These calculated values have been blurred a little, so none is exact

With approximate HSE, we obtain for the C_Ga–Al_Ga complex in Ga1 N1 a complex binding energy (EF at the CBM, energy cost of separating the pair) of 0.08 eV.
Calculations on the Va_O–Ti_Hf complex in Hf1 O4 Si1 [I4_1/amd] with approximate HSE yield a complex binding energy (EF at midgap, energy cost of separating the pair) of 1 eV.
With approximate r²SCAN, we obtain for Cl migration by the interstitial mechanism in Sc2O3 [Ia-3] (bixbyite, charge -1) (remark: In r2SCAN a form with the displaced host atom further from the guest, or the host further rearranged, lies up to 0.6 eV below the lowest compact form) a three-dimensional migration energy of 1.89 eV.
With approximate HSE, we obtain for the Si_Y–N_O complex in bixbyite Y2O3 (remark: N_O–Si_Y(+5) has rearranged away from the named sites; N_O–Si_Y(+5) may not be converged) a (+5/+4) thermodynamic transition level above the valence band edge of 1.22 eV.
Calculations on the Va_Ca–Na_Ca complex in Ca1 F2 [Fm-3m] with approximate HSE (remark: the host may rearrange around Na_Ca–v_Ca(-1)) yield a (-1/-2) thermodynamic transition level above the valence band edge of 2.26 eV.
With approximate HSE, we obtain for the Va_Zn–Si_Ga complex in Ga1 In1 O4 Zn1 [P2/m] (ordered alloy) a complex binding energy (Si_Ga⁺¹ + Va_Zn⁻² -> (Si_Ga–Va_Zn)⁻¹, energy cost of separating the pair) of 0.75 eV.
With approximate HSE, we obtain for a vacancy of O next to a vacancy of O in hexagonal La2O3 [P-3m1] a complex binding energy (Va_O⁺¹ + Va_O⁺² -> (Va_O–Va_O)⁺³, energy cost of separating the pair) of 0.15 eV.
With approximate HSE, we obtain for the H_i–Ga_Cd complex in Cd1 Te1 a complex binding energy (EF at the VBM, energy cost of separating the pair) of -0.36 eV.
With approximate HSE, we obtain for the Ni_i–Sn_Si complex in Si a complex binding energy (Sn_Si⁰ + Ni_i⁰ + h⁺ -> (Sn_Si–Ni_i)⁺¹, energy cost of separating the pair) of -0.2 eV.
With approximate HSE, we obtain for Mg on Si's site next to a vacancy of C in 4H-SiC [P63mc] a complex binding energy (Mg_Si⁻¹ + Va_C⁺² -> (Mg_Si–Va_C)⁺¹, energy cost of separating the pair) of 2.75 eV.
With approximate HSE, we obtain for S on O's site next to a vacancy of Ga in β-Ga2O3 [C2/m] (remark: S_O–v_Ga(+5) may not be converged; S_O–v_Ga(+3) can rearrange into a lower defect; S_O–v_Ga can rearrange into a lower defect) a (+5/+3) thermodynamic transition level above the valence band edge of 1.55 eV.
With approximate HSE, we obtain for the Va_N–Zr_Al complex in Al1 N1 a (+2/+1) thermodynamic transition level above the valence band edge of 2.59 eV.
With approximate HSE, we obtain for the H_i–Va_Zr complex in baddeleyite (ZrO2) (remark: the host may rearrange around v_Zr–H_i(0); the host may rearrange around v_Zr(0); v_Zr can rearrange into a lower defect) a complex binding energy (neutral pair from neutral constituents, energy cost of separating the pair) of 4.69 eV.
Calculations on the Ti_Si–Si_N complex in beta-Si3N4 with approximate HSE yield a (0/-2) thermodynamic transition level above the valence band edge of 3.96 eV.
With approximate HSE, we obtain for the Zn_Al–C_Al complex in α-Al2O3 [R-3c] a (+3/+2) thermodynamic transition level above the valence band edge of -0.47 eV.
With approximate HSE, we obtain for F migration by the vacancy mechanism in LiTaO3 [R3c] (rhombohedral, on O's site, paired with a vacancy of O, charge +1) a migration barrier at least along [1 2 -1] of 1.37 eV.
With approximate HSE, we obtain for the Va_Ge–Ga_Ge complex in Ge a (0/-1) thermodynamic transition level above the valence band edge of -0.02 eV.
Calculations on the Va_Al–Si_Al complex in rhombohedral perovskite LaAlO3 with approximate HSE (remark: the host may rearrange around Si_Al–v_Al(+2); the host may rearrange around v_Al(+1)) yield a complex binding energy (Si_Al⁺¹ + Va_Al⁺¹ -> (Si_Al–Va_Al)⁺², energy cost of separating the pair) of -0.36 eV.
With approximate HSE, we obtain for the Va_Mg–Sc_Mg complex in Mg1 O1 a (0/-1) thermodynamic transition level above the valence band edge of 0.43 eV.
With approximate r²SCAN, we obtain for vacancy-mediated Cu diffusion on the Zn sublattice in O1 Zn1 (doubly negative, unpaired electrons: 1) a migration barrier within the (0 0 1) plane of 1.13 eV.
Calculations on Cu migration by the interstitial mechanism in HfO2 [P21/c] (monoclinic, charge +1) with approximate r²SCAN yield a migration barrier within the (1 0 0) plane of 1.55 eV.
With approximate HSE, we obtain for C on N's site next to a vacancy of N in Si2N2O [Cmc21] (remark: C_N–v_N can rearrange into a lower defect) a (-1/-2) thermodynamic transition level above the valence band edge of 4.36 eV.
Calculations on the H_i–Va_Hf complex in Hf1 O4 Zr1 [Pc] (ordered alloy) with approximate HSE (remark: v_Hf–H_i(-5) may not be converged; v_Hf can rearrange into a lower defect) yield a complex binding energy (Va_Hf⁻⁴ + H_i⁻¹ -> (Va_Hf–H_i)⁻⁵, energy cost of separating the pair) of 0.13 eV.
With approximate HSE, we obtain for the Si_B–Al_B complex in h-BN [P6_3/mmc] a complex binding energy (Al_B⁰ + Si_B⁻¹ -> (Al_B–Si_B)⁻¹, energy cost of separating the pair) of 1.16 eV.